{"compound": "GaSb0.8125As0.1875/In0.5625Ga0.4375As0.8125Sb0.1875 heterojunction, (110) orientation, at the in-plane lattice constant of InP", "method": "ML-HSE06+SOC", "remark": "this method failed a lab check", "ΔE_c (In0.5625Ga0.4375As0.8125Sb0.1875 relative to GaAs0.1875Sb0.8125) [eV]": -0.6}
{"compound": "GaSb0.4375P0.5625/Zn0.5Mg0.5Se0.6875Te0.3125 heterojunction, (001) orientation, at the in-plane lattice constant of AlAs", "method": "ML-HSE06+SOC", "remark": "this method failed a lab check", "ΔE_c (Zn0.5Mg0.5Se0.6875Te0.3125 relative to GaP0.5625Sb0.4375) [eV]": 0.0}
{"compound": "AlSb0.5625As0.4375/In0.1875Ga0.8125P0.25Sb0.75 heterojunction, (110) orientation, at the in-plane lattice constant of In0.3125Al0.25Ga0.4375As", "method": "ML-HSE06+SOC", "remark": "this method failed a lab check", "ΔE_c (In0.1875Ga0.8125P0.25Sb0.75 relative to AlAs0.4375Sb0.5625) [eV]": 0.0}
{"compound": "In0.5625Ga0.4375As/GaAs0.0625Sb0.9375 on GaAs0.0625P0.9375(001)", "method": "ML-HSE06+SOC", "remark": "this method failed a lab check", "ΔE_c (GaAs0.0625Sb0.9375 relative to In0.5625Ga0.4375As) [eV]": 0.2}
{"compound": "Al0.75In0.25Sb/CdSe0.0625S0.9375 heterojunction, (001) orientation, at the in-plane lattice constant of In0.1875Al0.8125Sb", "method": "ML-HSE06+SOC", "remark": "this method failed a lab check", "ΔE_c (CdS0.9375Se0.0625 relative to In0.25Al0.75Sb) [eV]": -1.2}
{"compound": "Cd0.6875Mg0.3125S0.75Se0.25/In0.125Al0.875As0.5Sb0.5 heterojunction, (001) orientation, at the in-plane lattice constant of ZnSe0.0625Te0.9375", "method": "ML-HSE06+SOC", "remark": "this method failed a lab check", "ΔE_c (In0.125Al0.875As0.5Sb0.5 relative to Cd0.6875Mg0.3125S0.75Se0.25) [eV]": 0.8}
{"compound": "Ga0.8125Al0.1875As/Ga0.375In0.625As heterojunction, (001) orientation, at the in-plane lattice constant of InP", "method": "ML-HSE06+SOC", "remark": "this method failed a lab check", "ΔE_c (In0.625Ga0.375As relative to Al0.1875Ga0.8125As) [eV]": -0.4}
{"compound": "InP0.25As0.75/Cd0.4375Hg0.5625S heterojunction, (001) orientation, at the in-plane lattice constant of InP", "method": "ML-HSE06+SOC", "remark": "this method failed a lab check", "ΔE_c (Hg0.5625Cd0.4375S relative to InAs0.75P0.25) [eV]": -0.4}
{"compound": "GaAs/In0.0625Al0.9375As0.5P0.5 on AlP0.8125Sb0.1875(001)", "method": "ML-HSE06+SOC", "remark": "this method failed a lab check", "ΔE_c (In0.0625Al0.9375As0.5P0.5 relative to GaAs) [eV]": -0.2}
{"compound": "GaSb0.625As0.375/Al0.375In0.625As heterojunction, (001) orientation, at the in-plane lattice constant of In0.81Al0.19As", "method": "ML-HSE06+SOC", "remark": "this method failed a lab check", "ΔE_c (In0.625Al0.375As relative to GaAs0.375Sb0.625) [eV]": -0.1}
{"compound": "InP0.4375As0.5625/Ga0.1875In0.8125P heterojunction, (001) orientation, at the in-plane lattice constant of InP", "method": "ML-HSE06+SOC", "remark": "this method failed a lab check", "ΔE_c (In0.8125Ga0.1875P relative to InAs0.5625P0.4375) [eV]": 0.3}
{"compound": "In0.25Ga0.75Sb/InAs0.5625P0.4375 on GaAs(001)", "method": "ML-HSE06+SOC", "remark": "this method failed a lab check", "ΔE_c (InAs0.5625P0.4375 relative to In0.25Ga0.75Sb) [eV]": -0.4}
{"compound": "Ga0.4375In0.5625P/Al0.25Ga0.75As0.8125Sb0.1875 heterojunction, (001) orientation, at the in-plane lattice constant of GaAs", "method": "ML-HSE06+SOC", "remark": "this method failed a lab check", "ΔE_c (Al0.25Ga0.75As0.8125Sb0.1875 relative to In0.5625Ga0.4375P) [eV]": 0.1}
{"compound": "In0.125Al0.75Ga0.125N/In0.375Al0.5Ga0.125N heterojunction, (0001) orientation, at the in-plane lattice constant of Al0.4375Ga0.5625N", "method": "ML-HSE06+SOC", "remark": "this method failed a lab check", "ΔE_c (In0.375Al0.5Ga0.125N relative to In0.125Al0.75Ga0.125N) [eV]": -1.0}
{"compound": "InP0.5625Sb0.4375/In0.1875Ga0.8125Sb on GaSb(001)", "method": "ML-HSE06+SOC", "remark": "this method failed a lab check", "ΔE_c (In0.1875Ga0.8125Sb relative to InP0.5625Sb0.4375) [eV]": 0.3}
{"compound": "GaN/In0.1875Al0.1875Ga0.625N heterojunction, (0001) orientation, at the in-plane lattice constant of ZnO", "method": "ML-HSE06+SOC", "remark": "this method failed a lab check", "ΔE_c (In0.1875Al0.1875Ga0.625N relative to GaN) [eV]": -0.2}
{"compound": "Al0.8125In0.1875N/Ga0.875Al0.125N heterojunction, (0001) orientation, at the in-plane lattice constant of In0.25Al0.75N", "method": "ML-HSE06+SOC", "remark": "this method failed a lab check", "ΔE_c (Al0.125Ga0.875N relative to In0.1875Al0.8125N) [eV]": -0.2}
{"compound": "Ga0.9375In0.0625As/Ga0.875Al0.125P heterojunction, (110) orientation, at the in-plane lattice constant of AlP", "method": "ML-HSE06+SOC", "remark": "this method failed a lab check", "ΔE_c (Al0.125Ga0.875P relative to In0.0625Ga0.9375As) [eV]": 0.2}
{"compound": "AlP/In0.5Al0.5As0.75P0.25 heterojunction, (110) orientation, at the in-plane lattice constant of GaAs", "method": "ML-HSE06+SOC", "remark": "this method failed a lab check", "ΔE_c (In0.5Al0.5As0.75P0.25 relative to AlP) [eV]": 0.3}
{"compound": "Al0.375In0.625Sb/Ga0.4375In0.5625As heterojunction, (001) orientation, at the in-plane lattice constant of GaSb", "method": "ML-HSE06+SOC", "remark": "this method failed a lab check", "ΔE_c (In0.5625Ga0.4375As relative to In0.625Al0.375Sb) [eV]": -1.1}
{"compound": "InP0.375As0.625/AlP heterojunction, (001) orientation, at the in-plane lattice constant of GaAs", "method": "ML-HSE06+SOC", "remark": "this method failed a lab check", "ΔE_c (AlP relative to InAs0.625P0.375) [eV]": 0.2}
{"compound": "Zn0.25Cd0.75Se/Hg0.3125Mg0.6875Se on CdTe(001)", "method": "ML-HSE06+SOC", "remark": "this method failed a lab check", "ΔE_c (Hg0.3125Mg0.6875Se relative to Zn0.25Cd0.75Se) [eV]": 0.2}
{"compound": "AlSb0.125As0.875/In0.0625Al0.0625Ga0.875Sb heterojunction, (001) orientation, at the in-plane lattice constant of GaSb", "method": "ML-HSE06+SOC", "remark": "this method failed a lab check", "ΔE_c (In0.0625Al0.0625Ga0.875Sb relative to AlAs0.875Sb0.125) [eV]": 0.2}
{"compound": "Ge0.3125Si0.6875/Ge0.0625Si0.9375 heterojunction, (110) orientation, at the in-plane lattice constant of Si0.9375Ge0.0625", "method": "ML-HSE06+SOC", "remark": "this method failed a lab check", "ΔE_c (Si0.9375Ge0.0625 relative to Si0.6875Ge0.3125) [eV]": -0.1}
{"compound": "Ge0.40625Si0.59375/Ge0.5Si0.5 heterojunction, (001) orientation, at the in-plane lattice constant of Si", "method": "ML-HSE06+SOC", "remark": "this method failed a lab check", "ΔE_c (Si0.5Ge0.5 relative to Si0.59375Ge0.40625) [eV]": 0.0}
{"compound": "Hg0.3125Cd0.6875Se/ZnTe on CdTe(001)", "method": "ML-HSE06+SOC", "remark": "this method failed a lab check", "ΔE_c (ZnTe relative to Hg0.3125Cd0.6875Se) [eV]": 1.4}
{"compound": "Cd0.5Hg0.5Se/InP heterojunction, (001) orientation, at the in-plane lattice constant of GaSb", "method": "ML-HSE06+SOC", "remark": "this method failed a lab check", "ΔE_c (InP relative to Hg0.5Cd0.5Se) [eV]": 0.7}
{"compound": "CdSe/AlP heterojunction, (001) orientation, at the in-plane lattice constant of InP", "method": "ML-HSE06+SOC", "remark": "this method failed a lab check", "ΔE_c (AlP relative to CdSe) [eV]": 0.5}
{"compound": "InP/AlSb0.4375As0.5625 heterojunction, (001) orientation, at the in-plane lattice constant of InP", "method": "ML-HSE06+SOC", "remark": "this method failed a lab check", "ΔE_c (AlAs0.5625Sb0.4375 relative to InP) [eV]": 0.6}
{"compound": "Zn0.8125Cd0.1875S0.4375Se0.5625/AlP0.375As0.625 heterojunction, (110) orientation, at the in-plane lattice constant of AlP", "method": "ML-HSE06+SOC", "remark": "this method failed a lab check", "ΔE_c (AlAs0.625P0.375 relative to Zn0.8125Cd0.1875S0.4375Se0.5625) [eV]": -0.1}
{"compound": "Ga0.8125In0.1875P/MgS heterojunction, (001) orientation, at the in-plane lattice constant of InP", "method": "ML-HSE06+SOC", "remark": "this method failed a lab check", "ΔE_c (MgS relative to In0.1875Ga0.8125P) [eV]": 0.7}
{"compound": "Ge/Si0.9375Sn0.0625 on Sn(001)", "method": "ML-HSE06+SOC", "remark": "this method failed a lab check", "ΔE_c (Si0.9375Sn0.0625 relative to Ge) [eV]": -0.4}